Machine-learning estimates for known or invented materials.

With ML-r2SCAN+rVV10, we obtain for ZrSn15Te4O12 (Cmcm) an elastic shear modulus of 18.6 GPa.